TlAu₆Sr₂ in P-3m1 was studied in ML-PBEsol, where its G-modulus equals 14.1 GPa.

Bi₁₂Zn₁₈Mg₁₀La₅ in Immm was studied in ML-r2SCAN, where its G-modulus equals 23.3 GPa.

Within ML-r2SCAN, Sr₄TaHf₄Sc in Pm is found to have a G-modulus of 17.8 GPa.

Within ML-r2SCAN, NiSmS₂ in P2₁/c is found to have a G-modulus of 41.3 GPa.

Within ML-r2SCAN, Ca₂OS in I-42d is found to have a G-modulus of 17.3 GPa.

SnCuHo₃S₇ in P6₃ was studied in ML-r2SCAN, where its G-modulus equals 30.7 GPa.

Within ML-PBEsol, Co₄Ti₃Sc₂Zr₃ in Cmmm is found to have a G-modulus of 45.8 GPa.

Within ML-PBEsol, B₅Ge₂O₂ in Cmce is found to have a G-modulus of 72 GPa.

Pb₂Cd₂Rb₃Cs in Pm was studied in ML-r2SCAN, where its G-modulus equals 5.7 GPa.

Within ML-r2SCAN, SrGa2O4 in P-1 is found to have a G-modulus of 35.3 GPa.

Within ML-r2SCAN+U, CoNaHP₂O₇ in P1 is found to have a G-modulus of 36.0 GPa.

V₃TaSc₅B₃N₂ in P1 was studied in ML-r2SCAN, where its G-modulus equals 100 GPa.